Surrogate-model predictions

ML-estimated HSE06 gives the Ag_Zr-Y_Zr pair in monoclinic ZrO2 (remark: shallow levels aren't counted) a ε(+1/0) referenced to the valence band edge of 0.43 eV. ML-predicted HSE06 gives the nearest-neighbour configuration of one Ba atom in place of a host Hf atom and the Y-on-Hf substitution in polar orthorhombic HfO2 (remark: shallow levels aren't counted) a -1/-3 thermodynamic level (from VBM) of 1.66 eV. ML-estimated HSE06 gives Ge on C's site next to S on Si's site in 4H-SiC [P63mc] (remark: shallow levels aren't counted) a transition level above valence band (+1/0) of 2.25 eV. surrogate HSE06 predicts that La on Ga's site next to a vacancy of N in wurtzite GaN [P63mc] (remark: shallow levels aren't counted) has a +3/+2 charge-state transition energy above the VBM of 0.63 eV. ML-HSE06 predicts that a complex of the Zn_Ga substitutional defect and interstitial N at nearest-neighbour separation in monoclinic Ga2O3 (remark: shallow levels aren't counted) has a ε(+1/0) − E_V of 1.9 eV. ML-hybrid DFT (HSE06) predicts that C on O's site next to interstitial vanadium (V, which isn't a vacancy) in alpha-quartz SiO2 [P3221] (remark: shallow levels aren't counted) has a transition level above valence band (+1/0) of 4.56 eV. ML-predicted HSE06 gives the first-neighbour pair formed by the Mn_Al substitutional defect and a single C atom replacing O in theta-Al2O3 [C2/m] (remark: shallow levels aren't counted) a ε(-2/-3) above the valence band maximum of 5.89 eV.